# Estimates from a network trained on simulations for known or invented materials (not first-principles results)

amorphous Ge–As–Sb (46 at.% Ge, 26 at.% As and 28 at.% Sb) by ML-r²SCAN with HSE06's shift (remark: a learned potential made the glass; this method failed a lab check) → estimated Tauc gap 0.3 eV
Ta3N [P6_3/mmc, No. 194] by ML-DFT (r2SCAN) → bulk modulus 261 GPa
crystalline Rh3Ti/a-HfSiO4 stack by ML-DFT (r2SCAN) (remark: a learned potential made the glass; this method failed a lab check) → effective work function 4.7 eV
Cu3Au-type Rh3Hf, Rh–Hf antisite pair, charge: 0 by ML-DFT (r2SCAN) → energy to exchange two nearby atoms 2.6 eV
Ca3MgPaSn2Po2 [P1] by ML-DFT (r2SCAN) → estimated band gap 0.2 eV
Cd2BrCl3 [C2/m, No. 12] by ML-r²SCAN+U+rVV10 → hole mass 2.3 m_e
KRbMg8P6 [P2/c] by ML-r²SCAN+rVV10 → electron effective mass 0.4 electron masses
Ag(111) bonded to BN(110) (zinc blende structure) by ML-r²SCAN+rVV10 with HSE06 band edges → electron barrier 2.1 eV